Estimated by a model fitted to DFT

anatase TiO2, (Vac_O–Na_Ti) defect complex; surrogate hybrid DFT (HSE06); E_bind for (Na_Ti-Vac_O) (q = +1) from Na_Ti (q = -1) + Vac_O (q = +2) (energy cost of separating the pair) 0.6 eV
Ga2O3 (space group C2/m), Sb migration by the interstitial mechanism, β-phase, charge -1; surrogate DFT (r2SCAN); migration barrier 0.47 eV
4H-SiC, (Li_i–Cl_C) defect complex; ML-hybrid DFT (HSE06); E_bind for neutral pair from neutral constituents (energy cost of separating the pair) 1.8 eV
AlN (space group P63mc), Cl migration by the vacancy mechanism, wurtzite, on N's site, paired with a vacancy of N, charge +3; surrogate hybrid DFT (HSE06); migration barrier 4.63 eV
wurtzite ZnO (space group P6_3mc, No. 186), migration of the rhenium interstitial, q = +1; ML-predicted DFT (r2SCAN); migration barrier 1.4 eV
bixbyite Y2O3, (W_Y–W_Y) defect complex; ML-hybrid DFT (HSE06); E_bind for (W_Y-W_Y) (q = +2) from W_Y (q = +1) + W_Y (q = +1) (energy cost of separating the pair) 0.5 eV
monoclinic HfO2 (space group P21/c), Y on Hf's site next to interstitial Fe; ML-predicted hybrid DFT (HSE06) (remark: shallow levels aren't counted); (-/2-) CTL above the VBM 5.59 eV
wurtzite GaN (space group P63mc), interstitial Cr next to interstitial N; surrogate hybrid DFT (HSE06); E_bind for (Cr_i-N_i) (q = +3) from Cr_i (q = +2) + N_i (q = +1) (energy cost of separating the pair) 0.26 eV
cubic InP (space group F-43m, No. 216), (Zr_In–Mn_In) defect complex; estimated hybrid DFT (HSE06); E_bind for Fermi level at the conduction band minimum (energy cost of separating the pair) 0.35 eV
beta-Si3N4 (space group P6_3/m, No. 176), (Ga_N–As_Si) defect complex; ML-estimated hybrid DFT (HSE06) (remark: shallow levels aren't counted); (-/2-) CTL above the VBM 4.59 eV
monoclinic ordered Hf0.5Zr0.5O2 (space group Pc, No. 7), (Fe_i–Ca_Hf) defect complex, ordered alloy structure; ML-predicted hybrid DFT (HSE06); E_bind for Fermi level at the host's own trapped hole's level (energy cost of separating the pair) 0.32 eV
cuprite Cu2O (space group Pn-3m, No. 224), migration of the bromine interstitial, q = +1; ML-DFT (r2SCAN); migration barrier 0.35 eV